Surrogate-model predictions

the hexagonal AlB2(0001)/zinc-blende BeTe(111)B interface was studied in ML-estimated r2SCAN+rVV10 (remark: this method failed a lab check: work of separation), where its interfacial work of separation equals 0.83 J m⁻².

the cubic GaN(111)B/hexagonal WS2(0001) interface was studied in ML-estimated r2SCAN+rVV10, where its interfacial work of separation equals 0.47 J m⁻².

Within ML-estimated r2SCAN+rVV10, the fcc Pt(110)/cubic ZnS(111)A interface (remark: this method failed a lab check: work of separation) is found to have an interfacial work of separation of 2.19 J m⁻².

the hexagonal Be(0001)/tetragonal MgSiAs2(101) interface was studied in ML-estimated r2SCAN+rVV10 (remark: this method failed a lab check: work of separation), where its interfacial work of separation equals 1.03 J m⁻².

Within ML-estimated r2SCAN+rVV10, Fm-3m NaCl(100) on R-3m NaLuS2(0001) is found to have an interfacial work of separation of 0.4 J m⁻².

the monoclinic Nb2O5(100)/rhombohedral RbLuS2(10-14) interface was studied in ML-estimated r2SCAN+rVV10, where its interfacial work of separation equals 0.73 J m⁻².

Within ML-estimated r2SCAN+rVV10, the cubic ScAl3(110)/orthorhombic CoGe2(111) interface is found to have an interfacial work of separation of 2.59 J m⁻².

the cubic YB6(110)/rhombohedral SrCN2(01-12) interface was studied in ML-estimated r2SCAN+rVV10 (remark: this method failed a lab check: work of separation), where its interfacial work of separation equals 1.79 J m⁻².

the rhombohedral Ba2PCl(0001)/monoclinic ZrO2(110) interface was studied in ML-estimated r2SCAN+rVV10, where its interfacial work of separation equals 0.42 J m⁻².

the orthorhombic Sr2Sn(001)/hexagonal BeO(10-10) interface was studied in ML-estimated r2SCAN+rVV10, where its interfacial work of separation equals 0.87 J m⁻².

the rhombohedral SnSb2Te4(0001)/hexagonal CdS(0001)B interface was studied in ML-estimated r2SCAN+rVV10, where its interfacial work of separation equals 0.34 J m⁻².

the orthorhombic InI(010)/cubic GaN(110) interface was studied in ML-estimated r2SCAN+rVV10, where its interfacial work of separation equals 0.82 J m⁻².

Pm-3m CoGa(110) on P63/mmc Cd(10-11) was studied in ML-estimated r2SCAN+rVV10, where its interfacial work of separation equals 2.06 J m⁻².

Fm-3m ScB12(111) on Cmcm TlI(001) was studied in ML-estimated r2SCAN+rVV10 (remark: this method failed a lab check: work of separation), where its interfacial work of separation equals 0.66 J m⁻².

Within ML-estimated r2SCAN+rVV10, the hexagonal MoC(10-10)/tetragonal PrSF(001) interface (remark: this method failed a lab check: work of separation) is found to have an interfacial work of separation of 1.53 J m⁻².

Within ML-estimated r2SCAN+rVV10, Pd(001) on LaOCl(001) (matlockite structure) (remark: this method failed a lab check: a work of adhesion's change between two substrates) is found to have an interfacial work of separation of 0.74 J m⁻².

the cubic Co2MnSi(110)/zinc-blende BeTe(110) interface was studied in ML-estimated r2SCAN+rVV10 (remark: this method failed a lab check: work of separation), where its interfacial work of separation equals 1.69 J m⁻².

the fcc Cu(100)/orthorhombic BaTiO3(100) interface was studied in ML-estimated r2SCAN+rVV10 (remark: this method failed a lab check: work of separation), where its interfacial work of separation equals 1.45 J m⁻².

Within ML-estimated r2SCAN+rVV10, P4/mbm Hf3Ge2(100) on Pm-3m TiRu(111) is found to have an interfacial work of separation of 4.52 J m⁻².

Within ML-estimated r2SCAN+rVV10, Im-3m Li(110) on F-43m ZnSe(110) (remark: this method failed a lab check: work of separation) is found to have an interfacial work of separation of 1.21 J m⁻².

the cubic PtSn2(111)/cubic NaF(100) interface was studied in ML-estimated r2SCAN+rVV10 (remark: this method failed a lab check: work of separation), where its interfacial work of separation equals 0.26 J m⁻².

the cubic HfRu(110)/orthorhombic SrCaGe(100) interface was studied in ML-estimated r2SCAN+rVV10 (remark: this method failed a lab check: work of separation), where its interfacial work of separation equals 1.59 J m⁻².

the L10 MnPt(110)/rhombohedral BiAlO3(11-20) interface was studied in ML-estimated r2SCAN+rVV10 (remark: this method failed a lab check: work of separation), where its interfacial work of separation equals 2.14 J m⁻².

the orthorhombic GeS(100)/orthorhombic Ag5SbS4(110) interface was studied in ML-estimated r2SCAN+rVV10, where its interfacial work of separation equals 0.34 J m⁻².

the cubic K2PdCl6(111)/hexagonal MoSe2(0001) interface was studied in ML-estimated r2SCAN+rVV10, where its interfacial work of separation equals 0.28 J m⁻².

Within ML-estimated r2SCAN+rVV10, the L12 Ni3Si(110)/hexagonal SrPd5(11-21) interface is found to have an interfacial work of separation of 3.37 J m⁻².

Within ML-estimated r2SCAN+rVV10, the monoclinic Nb2Se(100)/hexagonal Co(0001) interface is found to have an interfacial work of separation of 2.92 J m⁻².

Within ML-estimated r2SCAN+rVV10, I4/mcm CoSn2(100) on Fd-3m LuIr2(111) is found to have an interfacial work of separation of 2.98 J m⁻².

Within ML-estimated r2SCAN+rVV10, the TaN(10-10) [P-62m]/rhombohedral B6P(0001) interface (remark: this method failed a lab check: work of separation) is found to have an interfacial work of separation of 5.15 J m⁻².

the cubic YNiBi(110)/cubic CdSe(110) interface was studied in ML-estimated r2SCAN+rVV10, where its interfacial work of separation equals 1.58 J m⁻².

Within ML-estimated r2SCAN+rVV10, the rhombohedral BiAlO3(11-20)/orthorhombic GaO2H(100) interface is found to have an interfacial work of separation of 1.6 J m⁻².

Within ML-estimated r2SCAN+rVV10, the rutile RuO2(101)/cubic CaS(100) interface (remark: this method failed a lab check: work of separation) is found to have an interfacial work of separation of 0.67 J m⁻².